Estimates, from a fitted model

ML-estimated highest phonon frequency [cm^-1]:
MnBaH9: 2015
BaH2Cl2O: 2074
Tl2Rb2Cl6 [I4/m, no. 87]: 262
Gd3YB4O12: 1246
LiSr2IO6: 743
Zn0.96W0.04GeP2: 404
TiCuO3: 778
Mo0.08Ta0.92S2: 417
TeAuAs: 211
CFH2MnO3: 3070
CrPV3: 486
RuSn4Cd: 212
Pb3Se3.94S0.06: 192
RbCr2O3: 594
Ca11Si2N10: 906
CoSbSe: 287
Rb2PtCl4: 326
Cs6Mo6PNO22: 1172
Ba0.65K0.35SbO3: 742
AuSeF: 362
ZrNaPO5: 1148
Ga2Fe: 285
Mn0.96V0.04F2: 490
LiO2Tm: 610
Nb2AsS6: 459
Si0.04Ge0.96S [Pnma, no. 62]: 377
MnVPO7: 1160
RbSmMnS3: 320
CsSi8 [Fddd, no. 70]: 504
NaCoH3C3O6 [P6322]: 2726
Si0.3Ge0.7C: 873
ZnSe2Cl: 295